Machine-learning estimates, not calculations

Calculations on tetragonal Mo3B2(201) deposited on cubic CsCl(100) with estimated r²SCAN+rVV10 (remark: this method failed a lab check: work of separation) yield an interface separation energy of 0.8 J m-2.
With estimated r²SCAN+rVV10, we obtain for bcc Na(110) deposited on cubic ScPd3(100) an interface separation energy of 1.7 J m-2.
Calculations on rhombohedral KLuS2(10-11) deposited on monoclinic As2Te3(001) with estimated r²SCAN+rVV10 yield an interface separation energy of 0.5 J m-2.
With estimated r²SCAN+rVV10, we obtain for Fm-3m PaAs(100) on Pm-3m LaCd(110) an interface separation energy of 1.6 J m-2.